Estimates for ideal, clean interfaces

hexagonal iron monostannide (20$\bar{2}$1) on top of monoclinic HZO (001) [ferroelectric hafnia (100)] by ML-predicted r2SCAN+rVV10 (remark: this method failed a lab check: work of separation) -> work per unit area to separate the interface into two free surfaces 0.77 J m⁻²
Cmcm ZrSi2(021) on P4/mmm MnPd(101) by ML-predicted r2SCAN+rVV10 -> work per unit area to separate the interface into two free surfaces 3.11 J m⁻²
cubic Ca$_{3}$SnO (100) on top of cubic sodium bromide (100) by ML-predicted r2SCAN+rVV10 -> work per unit area to separate the interface into two free surfaces 0.43 J m⁻²
tetragonal tantalum phosphide (103) on top of hexagonal Zr$_{2}$InN (10$\bar{1}$0) by ML-predicted r2SCAN+rVV10 -> work per unit area to separate the interface into two free surfaces 2.24 J m⁻²
orthorhombic Y$_{4}$C$_{5}$ (010) on top of orthorhombic Cd$_{2}$GeAs$_{4}$ (100) by ML-predicted r2SCAN+rVV10 (remark: this method failed a lab check: work of separation) -> work per unit area to separate the interface into two free surfaces 1.8 J m⁻²
RuAl(110) on MoO2(100) (tugarinovite structure) by ML-predicted r2SCAN+rVV10 (remark: this method has passed no lab check, and failed one on pairs that react) -> reversible work per unit area to separate the interface into two free surfaces 2.18 J m⁻²
cubic LaPd$_{3}$ (110) on top of cubic vanadium (110) by ML-predicted r2SCAN+rVV10 -> work per unit area to separate the interface into two free surfaces 4.16 J m⁻²
P4/nmm InBi(102) on P63/mmc Hf3Al3C5(0001) by ML-predicted r2SCAN+rVV10 -> work per unit area to separate the interface into two free surfaces 1.54 J m⁻²
Pbcn W2C(010) on I4/mcm Nb5Si3(110) by ML-predicted r2SCAN+rVV10 -> work per unit area to separate the interface into two free surfaces 5.86 J m⁻²
tetragonal titanium aluminide (110) on top of orthorhombic thorium diselenide (100) by ML-predicted r2SCAN+rVV10 (remark: this method failed a lab check: work of separation) -> work per unit area to separate the interface into two free surfaces 1.14 J m⁻²
trigonal praseodymium(III) oxide (0001) on top of cubic calcium fluoride (111) by ML-predicted r2SCAN+rVV10 -> work per unit area to separate the interface into two free surfaces 1.51 J m⁻²
orthorhombic AlInN$_{2}$ (100) [wurtzite (11-20)] on top of orthorhombic calcium zirconate (001) by ML-predicted r2SCAN+rVV10 -> work per unit area to separate the interface into two free surfaces 2.26 J m⁻²
hexagonal scandium diboride (10$\bar{1}$1) on top of monoclinic Ga$_{4}$GeO$_{8}$ (20$\bar{1}$) by ML-predicted r2SCAN+rVV10 (remark: this method failed a lab check: work of separation) -> work per unit area to separate the interface into two free surfaces 1.06 J m⁻²
tetragonal tantalum arsenide (001) on top of tetragonal iron platinum (101) by ML-predicted r2SCAN+rVV10 -> work per unit area to separate the interface into two free surfaces 4.91 J m⁻²
tetragonal Y$_{2}$BiO$_{2}$ (103) on top of tantalum nitride (11$\bar{2}$0) (P$\bar{6}$2m) by ML-predicted r2SCAN+rVV10 -> work per unit area to separate the interface into two free surfaces 1.65 J m⁻²
hexagonal Zr$_{5}$Al$_{3}$C (10$\bar{1}$0) on top of cubic potassium magnesium hydride (100) by ML-predicted r2SCAN+rVV10 (remark: this method failed a lab check: work of separation) -> work per unit area to separate the interface into two free surfaces 0.66 J m⁻²
cubic TbHg (100) on top of orthorhombic SrNbO$_{3}$ (010) by ML-predicted r2SCAN+rVV10 -> work per unit area to separate the interface into two free surfaces 2.49 J m⁻²
cubic zinc sulfide (100) on top of orthorhombic yttrium scandate (100) by ML-predicted r2SCAN+rVV10 -> work per unit area to separate the interface into two free surfaces 0.97 J m⁻²
tetragonal niobium arsenide (103) on top of tetragonal diplatinum silicide (112) by ML-predicted r2SCAN+rVV10 -> work per unit area to separate the interface into two free surfaces 1.98 J m⁻²
tetragonal Ta$_{2}$Ni (110) on top of cubic ThRh$_{3}$ (100) by ML-predicted r2SCAN+rVV10 -> work per unit area to separate the interface into two free surfaces 5.97 J m⁻²
hexagonal vanadium aluminum carbide (0001) on top of rhombohedral CaPdF$_{6}$ (11$\bar{2}$0) by ML-predicted r2SCAN+rVV10 (remark: this method failed a lab check: work of separation) -> work per unit area to separate the interface into two free surfaces 4.4 J m⁻²
Fm-3m ZrN(100) on I4/mmm Mn2Au(001) by ML-predicted r2SCAN+rVV10 -> work per unit area to separate the interface into two free surfaces 3.46 J m⁻²
Fm-3m TiN(100) on Imma SiB3(100) by ML-predicted r2SCAN+rVV10 (remark: this method failed a lab check: work of separation) -> work per unit area to separate the interface into two free surfaces 2.76 J m⁻²
I4/mcm CuAl2(101) on Fm-3m Pt(110) by ML-predicted r2SCAN+rVV10 -> work per unit area to separate the interface into two free surfaces 5.04 J m⁻²
Pt$_{3}$Sn (111) on calcium tungstate (112) (scheelite type) by ML-predicted r2SCAN+rVV10 (remark: this method failed a lab check: a work of adhesion's change between two substrates) -> reversible work per unit area to separate the interface into two free surfaces 0.66 J m⁻²
tetragonal NbPd$_{3}$ (001) on top of tetragonal TaNi$_{2}$ (112) by ML-predicted r2SCAN+rVV10 -> work per unit area to separate the interface into two free surfaces 4.64 J m⁻²
monoclinic barium bismuthate (111) on top of cubic TmNiSb (110) by ML-predicted r2SCAN+rVV10 -> work per unit area to separate the interface into two free surfaces 2.87 J m⁻²
cubic tantalum (110) on top of cubic gold (111) by ML-predicted r2SCAN+rVV10 -> work per unit area to separate the interface into two free surfaces 4.12 J m⁻²
Sb(0001) on Li2SiO3(100) (lithium metasilicate structure) by ML-predicted r2SCAN+rVV10 (remark: this method failed a lab check: a work of adhesion's change between two substrates) -> reversible work per unit area to separate the interface into two free surfaces 0.22 J m⁻²
iridium (001) on Ta-terminated tantalum nitride (0001) (ε-TaN structure) by ML-predicted r2SCAN+rVV10 (remark: this method has passed no lab check, and failed one on pairs that react) -> reversible work per unit area to separate the interface into two free surfaces 7.17 J m⁻²
orthorhombic scandium monosilicide (010) on top of orthorhombic calcium titanate (001) by ML-predicted r2SCAN+rVV10 (remark: this method failed a lab check: work of separation) -> work per unit area to separate the interface into two free surfaces 1.41 J m⁻²
cubic TmAu (110) on top of trigonal titanium diselenide (0001) by ML-predicted r2SCAN+rVV10 -> work per unit area to separate the interface into two free surfaces 1.7 J m⁻²